Machine-learning estimates, not calculations

HfO2 (space group P21/c), Cr atom at an interstitial site carrying total charge +2, monoclinic by ML-predicted r2SCAN -> long-range migration barrier 2.85 eV